A machine-learned model estimated all of the following values to approximate the stated functional; they are not calculations or measurements. Some random noise has been added.

Note that the ML-r2SCAN relaxed work of adhesion for the Sn(100)/C-ended WC(0001) (tungsten carbide structure) interface with 0.80 ML of O (remark: not checked against measurements) is 1.4 J/m².
What does ML-r2SCAN give for the relaxed film-substrate work of separation of Al(111) on V-ended VB2(0001) (aluminium diboride structure) with O at an areal density of 6.5 nm^-2 where the two meet (remark: not checked against measurements)? 1.9 J/m².
The ML-r2SCAN prediction for the interfacial work of separation of Cu(001)/α-cristobalite-type SiO2(101) with 2.4 atoms/nm² of H between film and substrate (remark: not checked against measurements) is about 0.0 J/m2.
Estimated relaxed work of separation (cost per unit area of detaching the film, with the impurity on the more favourable face) for TiAl(101) deposited over S impurities at 9.6e14 cm⁻² on polar orthorhombic hafnia-type HfO2(210) (remark: this method failed a lab check: a work of adhesion's change between two substrates) (ML-r2SCAN+rVV10): 1.0 J/m2.
Method: ML-r2SCAN+rVV10; property: interfacial work of separation; structure: Ag(111) on Ta-ended TaN(0001) (ε-TaN structure) with O at a dose of 5.4e14 cm^-2 between them (remark: this method has passed no lab check, and failed one on pairs that react); value: 1.4 J/m2.
Based on ML-r2SCAN, the relaxed adhesion energy (work per area to split the interface, minimized over which surface keeps the impurity) for the Ce(111)/α-MoB-type MoB(110) junction incorporating B at 4.0 atoms per nm² (remark: not checked against measurements) is estimated at about 3.4 J/m2.
Using ML-r2SCAN, we find that the relaxed separation work for the interface between Cu(111) and LiNbO3(11-20) (lithium niobate structure) containing 0.40 ML of Cr (remark: not checked against measurements) is about 1.41 J/m2.
With the ML-r2SCAN functional, the relaxed adhesion energy (work per area to split the interface, minimized over which surface keeps the impurity) for Fe(110) deposited over H at a dose of 1.3e15 cm^-2 on Al-ended γ-LiAlO2-type LiAlO2(101) (remark: not checked against measurements) works out to about 0.9 J/m2.
Checked the ML-r2SCAN+rVV10 relaxed work of separation for La2O3(0001) (A-type sesquioxide structure) covered first with H at a coverage of 1.71 ML and then with Bi(0001) (remark: this method failed a lab check: a work of adhesion's change between two substrates) and got about 0.27 J/m2.
